Machine-learning estimates, not calculations

baddeleyite-type hafnium dioxide, F at an interstitial site adjacent to Li at an interstitial site | surrogate HSE (remark: shallow levels aren't counted) | transition level above valence band (0/-2): 5.68 eV